We used a machine-learned model to estimate what the named method would give for every value below; these are not calculations or measurements. Some random noise has been added.

Using ML-predicted HSE, we find that the interstitial trapping energy for an extra Ru atom between lattice sites trapped by a cluster of one Mg substituted next to a vacancy in silicon (remark: all defects neutral) is about 2.8 eV.
Next is the (Pd_Si + Sb_Si) complex in silicon (Si), where ML-predicted HSE puts the complex binding energy (neutral defects, positive if bound) at 1.5 eV.
Property: total binding energy (fully separated minus clustered, neutral charge states throughout); system: the Te3ZnV complex in diamond cubic Si (Fd-3m); ML-predicted HSE value: 10.3 eV.
The complex binding energy (energy cost of separating the pair) for neutral pair from neutral constituents that ML-predicted HSE assigns to As on Si's site next to Na on Ge's site in zinc-blende SiGe (F-43m, an ordered alloy) is 1.9 eV.
The ML-predicted HSE number for the association energy for neutral defects (positive = bound) of the chromium–platinum complex (Cr$_{\mathrm{i}}$–Pt$_{\mathrm{Ge}}$) in zinc blende Si$_{0.5}$Ge$_{0.5}$ (F$\bar{4}$3m, atomically ordered alloy) is 1.7 eV.
The ML-predicted HSE attachment energy (one extra neutral interstitial joining a neutral cluster, positive if bound) for the W interstitial held at a vacant site bordered by four C in substitutional positions in diamond-cubic Ge (Fd-3m) is 4.76 eV.
[ML-predicted HSE] The binding energy (positive if they attract) (between neutral defects) for Ni on Si's site next to P on Si's site in diamond cubic Si (Fd-3m) is about 1.54 eV.
